A fitted model's guesses for possibly hypothetical materials (not simulated directly)

TiN(110)/single-layer SnS₂
functional: ML-r2SCAN+rVV10
work per unit area to rigidly separate the interface: 4.40 J/m²

amorphous Zr40Ge25B20Si15 oxide
functional: ML-r2SCAN+rVV10
remark: a learned potential made the glass
elastic modulus: 81 GPa

LiPa₂UO₈ in F222, No. 22
functional: ML-r2SCANh
electronic contribution to the dielectric constant: 4.87

HfGeTe4 in P2
functional: ML-r2SCAN+rVV10
remark: without LO-TO splitting
highest phonon wavenumber at q = 0 (without LO–TO splitting): 223 cm^-1

In₀.₅₆₂₅Al₀.₁₈₇₅Ga₀.₂₅Sb/GaSb heterostructure on a (001) InSb substrate
functional: ML-HSE06 + SOC
remark: this method failed a lab check
valence band offset of In₀.₅₆₂₅Al₀.₁₈₇₅Ga₀.₂₅Sb with respect to GaSb: -0.25 eV

ordered ZrCu₂Sn₀.₅Si₁.₅ in P4̄m2, No. 115
functional: ML-r²SCAN
formation energy from the elements: -0.37 eV atom⁻¹

R-3m RbLaO2(0001) on Fd-3m Ge(100)
functional: ML-r2SCAN+rVV10 with HSE06 band edges
valence band offset of RbLaO₂ with respect to Ge: -0.88 eV

Sm on AlGaN2(000-1)
functional: ML-r2SCAN with HSE06 band edges
remark: this method failed a lab check; 4f levels left out
n-type Schottky barrier height: 1.79 eV

amorphous Ni60P13Ir27
functional: ML-r²SCAN
remark: a learned potential made the glass; the modulus is about 15% above a fully relaxed glass's
elastic modulus: 134 GPa

Ge/Si0.3125Ge0.6875 on GaAs(110)
functional: ML-HSE06 + SOC
remark: this method failed a lab check
conduction band offset of Si₀.₃₁₂₅Ge₀.₆₈₇₅ with respect to Ge: -0.04 eV

CuAgZnMg in P4mm
functional: ML-r²SCAN
estimated E_gap: 0.00 eV

amorphous Hf83Ta14Ti3 oxynitride with 16% N
functional: ML-r2SCAN+rVV10
remark: a learned potential made the glass
elastic modulus: 152 GPa